trigonal PaH2P2O6 [No. 164] was studied in ML-r2SCAN+rVV10, where its effective mass of electrons equals 9.5 m0.
monoclinic Cd8Zn3MnS12 [No. 9] was studied in ML-r2SCAN+rVV10, quasi-harmonic to first order, where its mean linear thermal expansion coefficient at 300 K from r2SCAN equals 4.6 10⁻⁶/K.
a Ta2B/ZnSe(110) stack was studied in ML-r2SCAN, where its interfacial energy equals 1.39 J/m^2.
Within ML-r2SCAN, Y6Mn4ZnC4S4N13 [I-4] is found to have an effective mass of electrons of 1.95 m0.
Within ML-r2SCAN, monoclinic Sn2InBa2 [No. 12] is found to have an estimated Eg of 0.00 eV.
hexagonal Ti2Hf4PS [No. 187] was studied in ML-r2SCAN, where its E_f equals -0.80 eV per atom.
Within ML-r2SCAN with HSE06 band edges, aluminum at the tin position in orthorhombic SnMgN2 [No. 33] (remark: further charges may be stable) is found to have a charge-state transition level (0/-1) referenced to the VBM of 0.63 eV.
Within ML-r2SCAN with HSE06 band edges, Au on Se's site in FeSbSe [P21/c] (in the growth that favours it most) (remark: further charges may be stable) is found to have a defect formation energy with EF halfway between the VBM and CBM of 1.51 eV.
Within ML-r2SCAN, orthorhombic La3GeZn3 [No. 63] is found to have an estimated Eg of 0.00 eV.
the Ta5Si3(101) [I4/mcm]/BAs(110) [F-43m] interface was studied in ML-r2SCAN+rVV10 (remark: this method failed a lab check), where its interface separation energy equals 2.86 J/m^2.
Within ML-HSE06, AgMgCdInTe4 [I-4] is found to have a high-frequency relative permittivity of 7.03.
Within ML-r2SCAN, a neutral zinc vacancy in orthorhombic ZnSrOS [No. 63] (Zn-rich chemical potentials) is found to have an energy of formation of 3.97 eV.
Within ML-r2SCAN, LiTi2Ir3 [P4/mmm] is found to have an estimated Eg of 0.00 eV.
The (01-12) surface of Tm4N3Se [R-3m] was studied in ML-r2SCAN, where its work function Φ equals 2.59 eV.
Within ML-r2SCAN+rVV10, amorphous NbAlHfZrOx (Nb:Al:Hf:Zr = 40:33:14:13) (remark: a learned potential made the glass) is found to have an energy of formation from the elements of -3.18 eV per atom.
YB3O6 [C2] was studied in ML-r2SCAN, where its high-frequency relative permittivity equals 2.82.
Within ML-r2SCAN with HSE06 band edges, a W5Si3/ZnO(000-1) stack (remark: this method failed a lab check) is found to have a Schottky barrier Φn of -0.05 eV.
Within ML-r2SCAN, Ta3Si on amorphous HfO2 (remark: a learned potential made the glass; this method failed a lab check) is found to have a Φm,eff of 3.80 eV.
Within ML-r2SCAN, the (001) facet of tetragonal CoCaGe [No. 129] is found to have a ΔE_CH3* (r2SCAN) of 0.61 eV.
orthorhombic ordered Hg0.5Zn0.5Se [No. 72] was studied in ML-r2SCAN, where its E_f equals -0.48 eV per atom.
Within ML-r2SCAN+rVV10, the MoTe2(001) [P2_1/m]/PtAl(111) [P2_13] interface (remark: this method failed a lab check) is found to have an interface separation energy of 1.28 J/m^2.
Within ML-r2SCAN, a-SiO2 covered by largely disordered Zr3Ba (remark: a learned potential made the glass; this method failed a lab check) is found to have a Φm,eff of 2.85 eV.
amorphous Al62Sb34Ta4 oxide was studied in ML-HSE06 (remark: a learned potential made the glass), where its estimated Eg including tail states equals 4.28 eV.
a film of NiAl(110) on delafossite-structured PtCoO2(11−20) was studied in ML-r2SCAN+rVV10 (remark: this method failed a lab check), where its work of interfacial separation per unit area equals 2.69 J/m^2.
A neutral molybdenum vacancy in monoclinic CrMo4V8 [No. 12] (Mo-rich chemical potentials) was studied in ML-LDA, where its energy of formation equals 3.63 eV.
CsCrP2Se6S [C2] was studied in ML-HSE06, where its estimated Eg equals 2.50 eV.
I-4 ZnAl2Te4(001) on F-43m TiNiSn(110) was studied in ML-r2SCAN+rVV10 with HSE06 band edges, where its VBO (ZnAl2Te4 relative to TiNiSn) equals -0.58 eV.
C2H7NS [Cc] was studied in ML-r2SCAN+rVV10, where its effective mass of electrons equals 1.56 m0.
The (001) facet of tetragonal TaCsN2 [No. 82] was studied in ML-r2SCAN, where its surface energy σ equals 1.32 J/m^2.
Within ML-r2SCAN, a-ZrO2 covered by Ca3Os (remark: a learned potential made the glass) is found to have an unrelaxed work of separation of 3.10 J/m^2.
Within ML-r2SCAN+rVV10 with HSE06 band edges, 1L-SnS on a ZrTe2 electrode (remark: this method failed a lab check) is found to have a Schottky barrier Φn of 1.76 eV.
triclinic MoV7Sr16O32 [No. 2] (T/K = 300) was studied in ML-r2SCAN+U, where its isotopically pure κph equals 2.95 W/(m K).